| Compound | Symmetry | Method | Electron effective mass m* [m0] |
|---|---|---|---|
| ZnRb2Te2 | P21 | ML-r²SCAN | 0.28 |
| WHfBaO6 | P2/m | ML-r²SCAN | 2.32 |
| ZnCuSiPN4 | I-4 | ML-HSE06 with spin-orbit coupling where it matters, over all directions | 0.44 |
| SnHf4Y2NaRb5O16 | P-1 | ML-r²SCAN | 0.59 |